Estimates from a network trained on simulations (not first-principles results):

When amorphous Ta₀.₅₆Hf₀.₄₄O₂.₂₈ is calculated with ML-r2SCAN+rVV10 (remark: a learned potential made the glass), the ρ is 8.40 g/cm³. We ran ML-RPBE on the (331) surface of NaCl-type GdO and found that its E_ads of COOH (RPBE) is -1.82 eV. When LiCoS₂ (R-3m, rhombohedral) is calculated with ML-r²SCAN, the electronic part of the relative permittivity (ε_el) is 10.7. We ran ML-r2SCAN+D3 on amorphous As₅₉S₅Se₂₆Si₁₀ (remark: a learned potential made the glass) and found that its estimated band gap (tail states excluded) is 1.56 eV. When LiAg₇Al₈O₁₆ (P1, triclinic) is calculated with ML-HSE06, the electronic part of the relative permittivity (ε_el) is 3.47. We ran ML-HSE06 on Cs2KAlAs2 (Ibam) and found that its estimated band-gap energy is 1.59 eV. When the β-AlGaO₃/β-AlGa₀.₇₅In₀.₂₅O₃ heterojunction grown on β-Ga₂O₃(010) is calculated with an ML model of a dielectric-dependent hybrid with spin–orbit coupling (remark: this method failed a lab check), the CBO (second layer − the first layer) is -0.47 eV. When Sr₀.₆Si₀.₄O₁.₂N₀.₁₃ on a 4H-SiC substrate is calculated with ML-r2SCAN with hybrid band edges (remark: a learned potential made the glass; this method failed a lab check), the conduction-edge offset (insulator minus the semiconductor) is 0.85 eV. We ran ML-r²SCAN on Li₇InP₃Se₉F₇ (Pm, monoclinic) and found that its estimated band-gap energy is 1.68 eV. We ran ML-r2SCAN+rVV10 on the (1-21) surface of Ba₁₃Ga₂ (P-1, triclinic) and found that its work function Φ is 2.44 eV. When Cr on Sn's site in TiSn3O8 (Immm) (in the growth that favours it most) is calculated with ML-r2SCAN with HSE06 band edges (remark: further charges may be stable), the defect formation enthalpy with the Fermi energy at midgap is 0.49 eV. When the BaGe₀.₅Sn₀.₅O₃/Pb₀.₅Ba₀.₅SnO₃ heterojunction grown on NaNbO₃(001) is calculated with an ML model of a dielectric-dependent hybrid with spin–orbit coupling (remark: this method failed a lab check), the CBO (second layer − the first layer) is 1.38 eV. When amorphous Ge₄₁S₃₃Se₂₆ is calculated with ML-r2SCAN+rVV10 (remark: a learned potential made the glass), the energy of formation is -0.20 eV atom⁻¹. When the (10-11) surface of Sc₂MgN (P6₃/mmc, hexagonal) is calculated with ML-r²SCAN, the surface energy σ is 1.25 J m⁻². We ran ML-r2SCAN+rVV10 on ordered Hg₀.₈Cd₀.₂Se (P3m1, trigonal) and found that its compression modulus is 52 GPa. We ran ML-r2SCAN with HSE06 band edges on lithium on the zinc site in CaZn₂As₂ (P-3m1, trigonal) (remark: further charges may be stable) and found that its transition level ε(1-/0) measured from the VBM is 0.01 eV. When Y₆FeGe₂S₁₄ (P3, trigonal) is calculated with ML-r²SCAN (remark: without LO-TO splitting), the highest Γ-point phonon frequency is 429 cm⁻¹. We ran ML-r²SCAN on the (001) surface of Pd₅Be₄Cu (P4/mmm, tetragonal) and found that its ΔE_H₂O* (r2SCAN) is -0.49 eV. We ran ML-r²SCAN on Sc₄Se₃SCl₂O₂ (P2₁, monoclinic) and found that its isotopically pure average lattice thermal conductivity at 300 K (r2SCAN, BTE) is 2.03 W/(m·K). We ran ML-HSE06 on nitrogen on the oxygen site in Mg₂Tl₂ZnMo₃O₁₃ (P2₁3, cubic) (remark: further charges may be stable) and found that its transition level ε(1-/0) measured from the VBM is 1.52 eV. We ran ML-r2SCAN+rVV10 with HSE06 band edges on a calcium-site vacancy in Ca₅MgSe₆ (C2/m, monoclinic) (in the growth that favours it most) (remark: further charges may be stable) and found that its defect formation enthalpy with the Fermi energy at midgap is 0.43 eV. We ran ML-DD-r2SCANH with spin-orbit coupling on ZrTi2RuN2O12 (Cm) and found that its estimated band-gap energy is 2.51 eV. We ran ML-r²SCAN on ordered CdSb₀.₅As₀.₅ (Pca2₁, orthorhombic) and found that its average electron effective mass is 0.125 m₀. We ran ML-r2SCAN+rVV10 with HSE06 band edges on a FeNi₃(100) (Pm-3m) contact on Ca₃SnO(110) (Pm-3m) (remark: this method failed a lab check) and found that its n-type SBH is 0.62 eV. We ran ML-r²SCAN on a film of Ti₃Ir on zinc oxide (0001) and found that its γ_int is -4.45 J m⁻². When Ca₂HBr₂F (P4₂/nmc, tetragonal) is calculated with ML-r2SCAN+rVV10 (remark: without LO-TO splitting), the highest Γ-point phonon frequency is 1008 cm⁻¹. We ran ML-r2SCAN+rVV10 on cerium(001) on potassium chloride (110) (rock salt structure) (remark: this method failed a lab check) and found that its W_sep is 0.47 J m⁻². We ran ML-r²SCAN on the Co_In + In_Co antisite pair in MgCoIn (Pmmm, orthorhombic) (charge: 0) and found that its energy required to interchange two atoms on nearby lattice sites is 1.36 eV. When BaCdGe₂P₄ (I-4, tetragonal) is calculated with ML-HSEsol (remark: without LO-TO splitting), the highest Γ-point phonon frequency is 393 cm⁻¹. When sodium(110) on yttrium fluoride (111) (β-YF3 structure) is calculated with ML-r2SCAN+rVV10 with HSE06 band edges, the n-type SBH is 2.37 eV. We ran ML-r2SCAN+rVV10 on amorphous Ge8Se48Te44 (remark: a learned potential made the glass) and found that its ρ is 5.01 g/cm³. We ran ML-r²SCAN on C₈H₇NO₂ (P2₁, monoclinic) (remark: without LO-TO splitting) and found that its highest Γ-point phonon frequency is 3276 cm⁻¹.